Within ML-HSE06 on a learned potential's paths, silicon vacancy migration in MgCaSiS4 (space group No. 62) (ion charge: 1, path: the easiest) is found to have an activation energy for migration of 1.16 eV. In2Sr6P (space group No. 14) was studied in ML-GW (G0W0@HSE06), where its estimated bandgap equals 0.32 eV. the AlP(110)–Eu interface was studied in ML-r2SCAN, where its areal energy density of the interface equals -1.54 J m⁻². I4/m Ti5Te4(110) on R3m MoS2(0001) was studied in ML-r²SCAN+rVV10 with HSE06 band edges (remark: this method failed a lab check), where its ΦBn equals 0.35 eV.